Estimates for ideal, clean interfaces

Within surrogate r2SCAN+rVV10, CoPt(001)/PdTe(10-10) is found to have a work of separation per unit area of 2.43 J/m2.

Fm-3m ErSb(100) on Pnma Ni3B(010) was studied in surrogate r2SCAN+rVV10, where its work of separation per unit area equals 2.8 J/m2.